formula; symmetry; system; method; remark; result
BiVO4; I41/amd; Bi diffusion via vacancies, ion charge: 3, path: the easiest; ML-r2SCAN on a learned potential's paths; -; migration barrier 2.33 eV
La3Au3Bi4; I-43d; Mg atom occupying a La lattice site; ML-r2SCAN+rVV10 with HSE06 band edges; further charges may be stable; transition level above valence band (0/-1) 0.00 eV
Sr3Au3Cu2; P-1; -; ML-r²SCAN; -; plasma frequency 3.28 eV
Ta2Si/AlN (000-1) stack; -; -; ML-r²SCAN; -; interface energy 2.78 J/m²
TbDy2Pd; Pnma; (113) surface plane; ML-RPBE; -; work function 3.24 eV
Ba3MgNpZn4S11; Pmmm; (001) surface plane, from the bulk band edges; ML-r2SCAN+rVV10; -; ionization energy 5.43 eV
CsIr3O6; Cmcm; (010) surface; ML-r²SCAN; -; surface energy 0.24 J/m²
CsRu(SO4)2; C2/m; -; ML-r²SCAN; -; predicted band gap 0.76 eV
NaLaPo2; R-3m; -; ML-r2SCAN+rVV10; -; shear modulus 16.7 GPa
Pt2CuAg; R3m; -; ML-r²SCAN; -; plasma frequency 7.09 eV
Zr6Mo2O15; Cm; (010) surface plane; ML-r²SCAN; -; surface energy 1.44 J/m²
ZrMnO3; R3c; neutral O vacancy, O-rich conditions; ML-r²SCAN; -; formation energy 6.33 eV
ordered Ga0.5In0.5P; R3m; paired In-on-Ga and Ga-on-In antisites, charge: 0; ML-r²SCAN; -; energy to exchange two nearby atoms -0.19 eV
K3Ga(AsO4)2; P-1; -; ML-r²SCAN; -; electron effective mass 0.51 electron masses
Cu2CdGe3S8; R-3m; neutral S vacancy, S-rich conditions; ML-r2SCAN+rVV10; -; formation energy 1.88 eV
Zr5Cu2Ru3O11; C2/m; -; ML-r²SCAN; -; formation energy -2.44 eV per atom
amorphous P0.43Si0.34Al0.23O2.1; -; -; ML-r2SCAN+rVV10; a learned potential made the glass; Young's modulus 61 GPa
amorphous Al64Zr19Ta14Si3 oxide; -; -; ML-r2SCAN+rVV10; a learned potential made the glass; formation energy -3.27 eV/atom
ordered Sr2Ge0.5Si0.5B2O7; P-4; -; ML-HSE; -; predicted band gap 6.61 eV
HoTm3O6; R3; neutral O vacancy, O-rich; ML-r²SCAN; -; formation energy 7.21 eV
BaCaTi2O6; I4mm; O migration by the vacancy mechanism, charge: -2, path: the easiest; ML-r2SCAN on a learned potential's paths; -; migration barrier 0.43 eV
Bi2MoO6; Aea2; N on O's site; an ML model of the study of a defect (r2SCAN, against HSE06's band edges); further charges may be stable; defect's formation energy in mid-gap, under the growth that favours it 2.97 eV
La2MgP4PtAu; I-4m2; neutral Mg vacancy, Mg-rich conditions; ML-r²SCAN; -; formation energy 2.04 eV
Hf2Zr5Sc7Ir2; P2/m; -; ML-r²SCAN; -; phonon-limited resistivity at 300 K 148 μΩ cm
Sr5Ge2Bi2; Cmce; (001) surface plane; ML-r2SCAN+rVV10; -; work function 2.83 eV
interface of InxAl1−xSb (x = 0.8125) with AlSb, strained to InSb (001); -; -; ML-HSE06+SOC; this method failed a lab check; electron barrier from the first layer into the second 0.44 eV
GaBi12Sc11O36; P1; -; ML-r2SCANh; -; formation energy -2.46 eV per atom
interface of MgS0.625Se0.25Te0.125 with Cd0.125Mg0.875Se0.9375Te0.0625, strained to InP (110); -; -; ML-HSE06+SOC; this method failed a lab check; electron barrier from the first layer into the second -0.17 eV
CaHf2P2; I4/mmm; -; ML-r²SCAN; -; plasma frequency 3.49 eV
TaW3Mo8; Cmmm; -; ML-r²SCAN; -; plasma frequency 7.14 eV
ZnBaSn2O6; P1; neutral Sn vacancy, Sn-rich conditions; ML-r2SCAN+U; -; formation energy 9.19 eV
interface of BiScO3 with LaxY1−xScO3 (x = 0.5), strained to BaSn0.5Ge0.5O3 (001); -; -; an ML model of a dielectric-dependent hybrid+SOC; this method failed a lab check; electron barrier from the first layer into the second 1.85 eV